compound & symmetry & method & direct optical absorption onset E$_{onset}$ at 10 μm⁻¹ [eV] \\
\hline
Mg$_3$Al$_4$Cr$_2$O$_{12}$ & No. 12 & ML-r2SCAN+U shifted to the HSE06 gap & 6.36 \\
Ca2Zr7N4O10 & P-1 & ML-r2SCAN shifted to the HSE06 gap & 4.26 \\
Ba$_2$Si$_5$N$_8$ & No. 4 & ML-r2SCAN shifted to the HSE06 gap & 5.33 \\
Be$_2$Co$_2$SnO$_7$ & No. 63 & ML-r2SCAN shifted to the HSE06 gap & 4.36 \\
Sr$_2$PF & No. 166 & ML-r2SCAN+rVV10 shifted to the HSE06 gap & 2.66 \\
Na3Ag3P2 & R-3m & ML-r2SCAN shifted to the HSE06 gap & 1.68 \\
BaCa8Ti2CrN10 & P1 & ML-r2SCAN shifted to the HSE06 gap & 2.29 \\
Rb$_2$ZrIBr$_5$ & No. 107 & ML-r2SCAN shifted to the HSE06 gap+SOC & 3.40 \\
Na$_2$Li$_2$MnTeO$_6$ & No. 12 & ML-r2SCAN+U shifted to the HSE06 gap & 5.43 \\
KLiPbCl$_6$ & No. 149 & ML-r2SCAN+rVV10 shifted to the HSE06 gap & 3.19 \\
Gd$_2$Sc$_4$Sn$_3$O$_{18}$ & No. 1 & ML-r2SCAN+U shifted to the HSE06 gap & 5.38 \\
K$_2$FeS$_2$ & No. 72 & ML-r2SCAN shifted to the HSE06 gap & 3.06 \\
K$_5$PtAuO$_2$ & No. 123 & ML-r2SCAN+rVV10 shifted to the HSE06 gap & 1.88 \\
K$_2$PdIn$_2$O$_6$ & No. 12 & ML-r2SCAN shifted to the HSE06 gap & 4.03 \\
ZrNbO4 & P21/c & ML-r2SCAN+U shifted to the HSE06 gap & 1.71 \\
LaPbB$_{11}$O$_{19}$ & No. 186 & ML-r2SCAN+U shifted to the HSE06 gap & 6.93 \\
Li$_2$Bi$_5$S$_3$Br$_{11}$ & No. 26 & ML-r2SCAN+rVV10 shifted to the HSE06 gap & 3.31 \\
NpTl3Si2Te3O3 & P21/c & ML-r2SCAN+rVV10 shifted to the HSE06 gap & 2.46 \\
Ac$_2$O$_2$Te & No. 139 & ML-r2SCAN+rVV10 shifted to the HSE06 gap & 3.66 \\
Sm$_2$Fe$_3$Si$_3$Ag$_8$S$_{16}$ & No. 9 & ML-r2SCAN shifted to the HSE06 gap & 2.78 \\
Sr$_4$Mn$_7$In$_2$O$_{18}$ & No. 1 & ML-r2SCAN+U shifted to the HSE06 gap & 2.39 \\
Ba5GeSe6 & C2/m & ML-r2SCAN+rVV10 shifted to the HSE06 gap & 3.29 \\
Co$_5$Fe$_3$(PO$_4$)$_6$ & No. 2 & ML-r2SCAN+U shifted to the HSE06 gap & 4.32 \\
CsBa$_2$RuO$_5$ & No. 71 & ML-r2SCAN+U shifted to the HSE06 gap & 2.92 \\
Sr$_4$SbTe$_2$F & No. 139 & ML-r2SCAN+rVV10 shifted to the HSE06 gap & 2.69 \\
Li4Hf2Tl2SeCl18 & C2/c & ML-r2SCAN shifted to the HSE06 gap+SOC & 3.50 \\
Mg2TiC5S3N8 & P21 & ML-r2SCAN+rVV10 shifted to the HSE06 gap & 2.52 \\
Tl2AuSe2BrCl6 & Pmm2 & ML-r2SCAN+rVV10 shifted to the HSE06 gap & 2.74 \\
K$_8$TiO$_6$ & No. 185 & ML-r2SCAN shifted to the HSE06 gap & 4.61 \\
AgNO$_3$ (silver nitrate) & No. 21 & ML-r2SCAN+U shifted to the HSE06 gap & 4.55 \\
Ag$_2$YF$_5$ & No. 15 & ML-r2SCAN shifted to the HSE06 gap & 6.29 \\
Rb$_4$LiAl$_4$ReO$_{12}$ & No. 1 & ML-r2SCAN shifted to the HSE06 gap & 5.14 \\